Estimated by a model fitted to DFT

A sulfur–yttrium defect pair (S$_{\mathrm{O}}$–Y$_{\mathrm{Hf}}$) in monoclinic HfO$_2$ (No. 14) was studied in surrogate HSE06, where its binding energy (positive if they attract) (S_O(0) + Y_Hf(-1) → S_O–Y_Hf(-1)) equals 0.21 eV.
Within ML-estimated HSE06, a carbon–magnesium defect pair (C$_{\mathrm{Si}}$–Mg$_{\mathrm{Si}}$) in diamond cubic Si is found to have a binding energy (positive if they attract) (Fermi level at the conduction band's bottom) of 0.91 eV.
Within estimated HSE06, a niobium–lithium defect pair (Nb$_{\mathrm{Zr}}$–Li$_{\mathrm{i}}$) in monoclinic ZrO$_2$ is found to have a binding energy (positive if they attract) (Nb_Zr(0) + Li_i(+1) → Nb_Zr–Li_i(+1)) of 0.17 eV.
Within ML-HSE06, Cl on C's site next to interstitial N in 4H-SiC (P63mc) is found to have a binding energy (positive if they attract) (Cl_C(0) + N_i(-1) → Cl_C–N_i(-1)) of 1.36 eV.